# Estimates from a network trained on simulations for known or invented materials (not simulated directly)

According to ML-r²SCAN, BaIrO4 (P1, #1) has a maximum shear piezoelectric coefficient d of 27.5 pC/N.
At the ML-r²SCAN level, Na2YBiS4 (Cm, #8) shows a maximum shear piezoelectric coefficient d of 17.4 pC/N.
According to ML-r2SCAN+rVV10 and r2SCAN, HgZnSn2P4 (I-4, #82) has a maximum shear piezoelectric coefficient d of 2.21 pC/N.
At the ML-r2SCAN and HSE06 level, Gd2Hf2O7 (P1, #1) shows a maximum shear piezoelectric coefficient d of 12.0 pC/N.
At the ML-r²SCAN level, Sn3C3Se (P-6m2, #187) shows a maximum shear piezoelectric coefficient d of 4.4 pC/N.
At the ML-r²SCAN level, InAsN4 (Pnc2, #30) shows a maximum shear piezoelectric coefficient d of 17.6 pC/N.
According to ML-r²SCAN, Sb10Mo3O24 (C2) has a maximum shear piezoelectric coefficient d of 12.1 pC/N.
At the ML-r2SCAN+rVV10 and r2SCAN level, BeAgSnP4 (P212121, #19) shows a maximum shear piezoelectric coefficient d of 2.10 pC/N.
According to ML-r²SCAN, half-Heusler ErPdSb has a maximum shear piezoelectric coefficient d of 6.6 pC/N.
At the ML-r2SCAN+rVV10 and r2SCAN level, CdAlSbTe (R3m) shows a maximum shear piezoelectric coefficient d of 2.01 pC/N.
According to ML-r2SCAN+rVV10 and r2SCAN, Ba2Ca2BiSbSe (I4mm) has a maximum shear piezoelectric coefficient d of 1.87 pC/N.
At the ML-r²SCAN level, BiNbO4 (Pnc2, #30) shows a maximum shear piezoelectric coefficient d of 130 pC/N.
At the ML-r2SCAN+rVV10 and r2SCAN level, Te2SeO7 (Pmn21, #31) shows a maximum shear piezoelectric coefficient d of 20.6 pC/N.
According to ML-r2SCAN+U and HSE06, CdV3O8 (P1, #1) has a maximum shear piezoelectric coefficient d of 19.0 pC/N.
At the ML-r²SCAN level, CdFeON (Pca21, #29) shows a maximum shear piezoelectric coefficient d of 17.1 pC/N.
At the ML-r²SCAN level, YHfO3 (C2) shows a maximum shear piezoelectric coefficient d of 6.2 pC/N.